Formula & Space group & Theory & ħω_p [eV] \\
\hline
Rh5Ge & Cmmm & ML-r2SCAN & 4.30 \\